Estimated by a model fitted to DFT

At the ML-predicted HSE06 hybrid DFT level, a Ta–Mn defect pair (Ta(Hf)–Mn(i)) in monoclinic HfO2 (remark: shallow levels aren't counted) shows a (+3/+2) level relative to the valence band maximum of 2.43 eV.